Surrogate-model predictions

1. 4H-SiC, Y on Si's site next to interstitial C: ML-HSE06 (remark: shallow levels aren't counted) +3/+1 level, VBM-referenced 0.16 eV